Task: estimate the ML-DFT (r2SCAN) result for orthorhombic TiCr6Os5 (Cmmm).
Answer: plasma energy 3.62 eV

Task: estimate the ML-DFT (r2SCAN) result for Nb4MnC4 (I4/m).
Answer: compression modulus 222 GPa

Q: What does an ML model of the study of adsorption in HSE06 (starting from r²SCAN's structures) give for the tetragonal VRu3Si2(113) surface (P4/mmm)?
A: The HSE06 adsorption energy of O is -1.42 eV.

Task: estimate the ML-r²SCANh result for rhombohedral BaGa2Sb2O7 (R32).
Answer: ΔE_f -2.03 eV atom⁻¹

Q: What does ML-r²SCAN+rVV10 give for hexagonal La4Mg10Bi3O20 (P63/mmc)?
A: The modulus of rigidity is 59 GPa.

Task: estimate the ML-DFT (r2SCAN) result for the triclinic Hf7AlV7Cr9(111) surface (P1).
Answer: surface formation energy 2.17 J/m^2

Q: What does ML-DFT (r2SCAN) give for TiN (Cmce)?
A: The electron-phonon resistivity at 300 K is 24.4 uOhm cm.

Task: estimate the ML-hybrid DFT (HSE06) result for monoclinic Bi2SeO6 (C2) (remark: without LO-TO splitting).
Answer: maximum zone-center phonon frequency (no LO-TO splitting) 790 cm^-1

Task: estimate the ML-HSE06 + spin-orbit coupling result for the Si0.0625Ge0.9375–Si0.5625Ge0.4375 heterointerface, coherently strained to (110)-oriented Ge (remark: this method failed a lab check).
Answer: conduction band lineup (Si0.5625Ge0.4375 measured from Si0.0625Ge0.9375) -0.17 eV

Task: estimate the ML model of a learned potential result for amorphous Si85Zn10Ti5 oxynitride with 37% N.
Answer: mass density ρ_m 2.76 g cm⁻³

Q: What does ML-hybrid DFT (HSE06) give for Cs2PaSe3 (C2/m)?
A: The estimated band gap E_g is 2.51 eV.

Q: What does ML-DFT (r2SCAN) give for hexagonal Ta2HgC (P63/mmc)?
A: The ΔE_f is -0.34 eV atom⁻¹.